Neither calculated nor measured, every value below is a machine-learned model's estimate of what the named method would find. Some random noise has been added.

Using surrogate HSE06, we find that the trapping energy (energy released when the neutral cluster binds one more neutral interstitial) for the complex formed when Ti at an interstitial site joins a vacancy whose nearest neighbours include one C in Si (Fd-3m) is about 4.4 eV.
The surrogate r2SCAN result for the segregation energy (dopant energy at the best interface site minus that inside the semiconductor) of an extra Pd atom between lattice sites where amorphous Sc0.6La0.4O1.5 meets Si(001) (remark: an idealized interface; a learned potential made the glass) is 0.02 eV.
At the surrogate r2SCAN level, the relaxed separation energy per unit area for the Ni(111)/ZrO2(100) (polar orthorhombic hafnia structure) boundary decorated with C at a dose of 5.2e14 cm^-2 (remark: not checked against measurements) is 1.0 J/m2.
For the relaxed work of separation (cost per unit area of detaching the film, with the impurity on the more favourable face) of W(110) bonded to WSi2(110) (molybdenum disilicide structure) with 1.2e15 atoms/cm² of Mg in between (remark: this method has passed no lab check, and failed one on pairs that react), surrogate r2SCAN+rVV10 yields 3.1 J/m2.
Here the relaxed separation work (lower of the values for leaving the impurity on the film or on the substrate) for fluorite-type NiSi2(110) covered first with S at a dose of 8.6e14 cm^-2 and then with Au(111) (remark: not checked against measurements) is given by surrogate r2SCAN as 0.0 J/m2.
For CaF2 (Fm-3m) with the Bi-on-F substitution sitting right next to Be occupying one Ca site, the pair binding strength (energy by which the neutral pair lies below its separate neutral constituents) at the surrogate HSE06 level of theory is 3.04 eV.
Density functional theory with surrogate r2SCAN+rVV10 puts the relaxed separation energy per unit area for the Ag(001)/TeO2(101) (paratellurite structure) boundary decorated with 2.3 atoms of C per square nanometre (remark: this method failed a lab check: a work of adhesion's change between two substrates) at 0.2 J/m2.
Property: dopant segregation energy (best interface site relative to the semiconductor interior, negative if the interface is preferred); system: one Ag atom in an interstitial position at the interface of MgGa2 (relaxed from COD 1523559) on Si(111) (remark: an idealized interface); surrogate r2SCAN value: about -2.90 eV.
Here the work of adhesion (energy per area to part the interface into relaxed surfaces, leaving the impurity where the energy is lower) for Cu(111) on SrO-ended SrTiO3(001) (cubic perovskite structure) with 1.2e15 atoms/cm² of O where the two meet (remark: this method failed a lab check: a work of adhesion's change between two substrates) is given by surrogate r2SCAN+rVV10 as 0.8 J/m².
The surrogate r2SCAN relaxed work of separation for the Nb(110)/B-type pentoxide-type Nb2O5(111) junction incorporating N at a dose of 6.9e14 cm^-2 (remark: not checked against measurements) is about 0.9 J/m².
With surrogate r2SCAN, the best-site segregation energy for Sn at a site normally held by Si placed at the amorphous Zr0.9Al0.1O1.95-on-Si(001) interface (remark: an idealized interface; a learned potential made the glass) is 0.0 eV.
Next is Ni occupying one In site with substitutional vanadium on the In site as its nearest neighbour in InP (remark: all defects neutral), where surrogate HSE06 puts the defect-pair binding energy at 0.60 eV.
Modelling a defect pair in Si with a single P atom replacing Si next to Mn at an interstitial site with surrogate HSE06, one finds that the neutral-pair binding energy is 0.72 eV.
Checked the surrogate HSE06 pair dissociation energy (energy needed to split the neutral pair into isolated neutral defects) for a vacancy left by a missing O atom in zircon, ZrSiO4 after capturing the Na_i defect and got about 1.82 eV.
Using surrogate HSE06, we find that the binding energy (drop in energy from two distant neutral defects to one neutral pair) for the nearest-neighbour configuration of a substitutional Ca atom and Ta at an interstitial site in germanium is 2.2 eV.
At the surrogate HSE06 level, the pair binding energy for Mn at an interstitial site with a single F atom replacing Ge as its nearest neighbour in SiGe (F-43m) (remark: all defects neutral) is 2.9 eV.
Result for a complex of Cu on a host lattice site and substitutional Sr at nearest-neighbour separation in germanium, surrogate HSE06 level, pairing energy (isolated neutral defects minus neutral pair, positive if bound): 2.0 eV.
